Approximate values: calculated results with some random noise added.

Based on approximate HSE06 with spin–orbit coupling, the segregation energy ΔE_seg vs. bulk for As for Ge in plane 4 (site 6, with 2 Ge and 2 Si as neighbours) at a contact of amorphous Ti0.50(Si,Ge)0.50 on Si0.5Ge0.5, wide sample 6 is estimated at -0.9 eV.
For the pair binding energy (C_B[1-] + O_N[1-] -> (C_B–O_N)[2-], positive means attraction) for a carbon–oxygen defect pair (C_B–O_N) in h-boron nitride (P63/mmc, No. 194), the approximate r²SCAN value is 2.2 eV.
Next is vacancy-mediated platinum diffusion on the titanium sublattice in cubic TiN (titanium(III) nitride) (Fm-3m, No. 225, rock-salt), where approximate r²SCAN puts the migration barrier in all three dimensions at 3.76 eV.
Property: conduction band offset of the top layer with respect to the bottom layer; system: a vertical ZrSeS/MoTeSe heterostructure of monolayers; approximate r2SCAN+rVV10 with HSE06 band edges value: -0.57 eV.
The unrelaxed W_sep that approximate r2SCAN+rVV10 assigns to 1L-WSSe (Se side down)/Td-WTe2 is 0.0 J/m^2.
Checked the approximate PBE0 metastable (4-/3-) defect level above the top of the valence band for F on O's site next to F on O's site in HfSiO4 (I41/amd) (remark: some electrons of F_O–F_O(-4) may be the host's own) and got about 7.5 eV.
Using approximate r²SCAN, we find that the highest saddle-point energy for solute jumps for vacancy-mediated zirconium diffusion on the gallium sublattice in cubic GaAs (gallium monoarsenide) (F-43m, No. 216, zinc-blende, 2- charge state) is 0.26 eV.
At the approximate HSE level, the pair binding energy (Li_Zn[0] + S_O[2+] + 3 h⁺ -> (Li_Zn–S_O)[5+], positive means attraction) for a lithium–sulfur defect pair (Li_Zn–S_O) in B4 zinc monoxide (remark: Li_Zn–S_O(+5) can rearrange into a lower defect; Li_Zn–S_O(+5) may not be converged; a level of Li_Zn(0) may be missing; Li_Zn probably holds its hole too weakly here; the host may rearrange around S_O(+2)) is about 3.18 eV.
The approximate HSE pair binding energy (Fermi level at the conduction band minimum, positive means attraction) for Sc on Ga's site next to interstitial Be in wurtzite GaN (P63mc) is about 0.6 eV.
Within the approximate r2SCAN+rVV10 with HSE06 band edges approximation, the p-SBH for hexagonal PtSn(10-10) on InSe(0001) [P-6m2] (remark: this method failed a lab check: a barrier's change between two metals on one substrate) takes the value 0.7 eV.
The value we adopt for the approximate r²SCAN (0/2+) defect level above the top of the valence band of a silicon–vacancy defect pair (Si_Ge–V_Ge) in rutile germanium(IV) oxide (remark: Si_Ge–v_Ge(+2) can rearrange into a lower defect; the host may rearrange around Si_Ge–v_Ge(0); Si_Ge–v_Ge can rearrange into a lower defect) is about -0.71 eV.
Approximate r²SCAN pair binding energy (C_Al[1-] + V_Al[3-] -> (C_Al–V_Al)[4-], positive means attraction) for C on Al's site next to a vacancy of Al in alpha-Al2O3 (R-3c) (remark: C_Al–v_Al(-4) may not be converged; v_Al can rearrange into a lower defect): -0.37 eV.
Turning to Te in place of Ge or Si at the interface of Ge on Si(111) (1.95×10¹⁴ per cm²), the approximate r²SCAN energy for Si-site substitution in the sixth atomic plane of Si with respect to the main interfacial site amounts to -0.03 eV.
For reference, the approximate r²SCAN migration barrier in all three dimensions for interstitial copper (Cu_i) diffusion in cubic Si (elemental silicon) (Fd-3m, No. 227, diamond-cubic, 1+ charge state) is 0.2 eV.
Entry for B in place of Al, Ga or In at the interface of In0.5Al0.5P on In0.5Ga0.5P(001) (1.55×10¹⁴ per cm²): approximate HSE impurity energy difference (In0.5Al0.5P bulk minus In0.5Ga0.5P bulk) = 0.22 eV.
Turning to vacancy-mediated silver diffusion on the copper sublattice in cubic Cu (copper) (Fm-3m, No. 225, fcc), the approximate r²SCAN Eb(sol–vac) (attraction positive) amounts to 0.20 eV.
